About these data: all values are estimated by a machine-learned model of the named method and are neither calculated nor measured. Some random noise has been added.

The value we adopt for the ML-HSE06 trap binding energy (last interstitial only, all species neutral, positive if trapped) of the defect in Ge (Fd-3m) made by adding S at an interstitial site to a complex of one vacancy and two As on adjoining lattice sites is about 2.45 eV.
The pairing energy (isolated neutral defects minus neutral pair, positive if bound) that ML-HSE06 assigns to a complex of a single Zn interstitial and Pt substituting for Ge at nearest-neighbour separation in SiGe, ordered as zinc blende (the real alloy is random) is 1.8 eV.
The ML-HSE06 value of the binding energy (separated minus paired, all defects neutral) for the H-on-Si substitution paired with one Y atom in place of a host Si atom at nearest-neighbour distance in SiGe, ordered as zinc blende (the real alloy is random) is 2.37 eV.
Method: ML-HSE06; property: pairwise binding energy; structure: a single Ni interstitial as a nearest neighbour of Al at an interstitial site in silicon (remark: all defects neutral); value: about 1.05 eV.
Method: ML-HSE06; property: binding energy (cost of moving the two defects far apart, all species neutral); structure: the nearest-neighbour pair of the Ni_Ge substitutional defect and Mg on the Ge sublattice in germanium; value: 1.19 eV.
In ML-HSE06, the pair dissociation energy (energy needed to split the neutral pair into isolated neutral defects) associated with the nearest-neighbour configuration of Pd at an interstitial site and the P-on-Si substitution in Si is 0.9 eV.
At the ML-HSE06 level, the binding energy (separated minus paired, all defects neutral) for the nearest-neighbour configuration of one Ag atom in place of a host Ge atom and a single W interstitial in Ge is about 1.65 eV.
Modelling Na at an interstitial site held at a dopant-vacancy complex of composition Mg4V in Si (Fd-3m) with ML-HSE06, one finds that the sequential binding energy (energy with which the preformed neutral cluster holds one further neutral interstitial) is about 1.9 eV.
